Values estimated by a neural network (not calculations)

With ML-r2SCAN+U, we obtain for CdP₂O₆ in C2/c a hole density of states mass of 6.4 m_e.
With ML-r2SCAN+rVV10, we obtain for Ba₂MgZrSe₅ in Cmc2₁ a highest longitudinal phonon frequency at gamma of 351 cm-1.
Calculations on InAs3O9 in P21/c with ML-r²SCAN yield an electron polaron mass of 0.67 m_e.
With ML-HSE06 + SOC, we obtain for In₀.₈₇₅Ga₀.₁₂₅P/Al₀.₇₅Ga₀.₂₅As (substrate: In₀.₁₂₅Ga₀.₈₇₅As(001)) a predicted first layer's gap of 1.48 eV.